A fitted model's guesses (not calculations)

Within ML-HSE06, Mg on Cu's site in Cu2Al2SeS3 [C2] (remark: further charges may be stable) is found to have a (0/+1) donor level above the valence band of 2.71 eV.

A dilute Se solute in Ir [Fm-3m] was studied in ML-r2SCAN, where its solution energy E_sol (elemental solute reference) equals 2.83 eV.

cubic MgAl2O4 (110) on top of tetragonal CuInSe2 (110) was studied in ML-r2SCAN+rVV10 (remark: this method failed a lab check), where its work of separation per unit area equals 0.96 J/m^2.

Within ML-r2SCAN with HSE06's shift, a-Cr0.16Ge0.54Se0.3 (remark: a learned potential made the glass; this method failed a lab check) is found to have an estimated optical band gap E_g from the Tauc plot of 0.83 eV.

Within ML-r2SCAN+rVV10, LiTl2RhBr6 [P-3m1] is found to have a formation energy per atom of -0.95 eV/atom.

Y2Ag6O2Br7Cl [R3m] was studied in ML-r2SCAN (remark: without LO-TO splitting), where its highest Γ-point phonon frequency equals 574 1/cm.

The (203) face of V4WMn [P4/mmm] was studied in ML-r2SCAN, where its workfunction equals 4.12 eV.

Within ML-r2SCAN with HSE06's shift, a-In0.06Ga0.04Te0.9 (remark: a learned potential made the glass; this method failed a lab check) is found to have an estimated optical band gap E_g from the Tauc plot of 0.56 eV.